Estimates from a network trained on simulations for materials that may not exist

With ML-r2SCAN+rVV10 with HSE06 band edges, we obtain for the Al (110)/monolayer Bi₂Se₃ junction (remark: this method failed a lab check) a Φ_Bn of -0.85 eV. With ML-r2SCAN+rVV10 with HSE06 band edges, we obtain for the Sc (0001)/monolayer Bi₂Se₃ junction (remark: this method failed a lab check) a Φ_Bn of -0.56 eV. Calculations on the Ga (010)/monolayer MoSSe (Se side down) junction with ML-r2SCAN+rVV10 with HSE06 band edges (remark: this method failed a lab check) yield a Φ_Bn of 0.92 eV. With ML-r2SCAN+rVV10 with HSE06 band edges, we obtain for monolayer SnSe2 on TiN(110) (remark: this method failed a lab check) a Φ_Bn of 0.12 eV. Calculations on monolayer HfS2 on Fe(110) with ML-r2SCAN+rVV10 with HSE06 band edges (remark: this method failed a lab check) yield a Φ_Bn of 0.35 eV. Calculations on the Cu (110)/monolayer ZrNCl junction with ML-r2SCAN+rVV10 with HSE06 band edges (remark: this method failed a lab check) yield a Φ_Bn of 0.05 eV. Calculations on the Pt₃Sn (111)/monolayer BiOCl junction with ML-r2SCAN+rVV10 with HSE06 band edges (remark: this method failed a lab check) yield a Φ_Bn of 0.28 eV. With ML-r2SCAN+rVV10 with HSE06 band edges, we obtain for monolayer TiS3 on HfSiS (remark: this method failed a lab check) a Φ_Bn of 0.30 eV. Calculations on the TiSe₂/monolayer PtSe₂ junction with ML-r2SCAN+rVV10 with HSE06 band edges (remark: this method failed a lab check) yield a Φ_Bn of 1.24 eV. With ML-r2SCAN+rVV10 with HSE06 band edges, we obtain for monolayer GaS on Sc(0001) (remark: this method failed a lab check) a Φ_Bn of 1.62 eV. With ML-r2SCAN+rVV10 with HSE06 band edges, we obtain for monolayer BiOBr on Ir(111) (remark: this method failed a lab check) a Φ_Bn of 0.02 eV. With ML-r2SCAN+rVV10 with HSE06 band edges, we obtain for the RhTe₂/monolayer PtSe₂ junction (remark: this method failed a lab check) a Φ_Bn of 0.83 eV.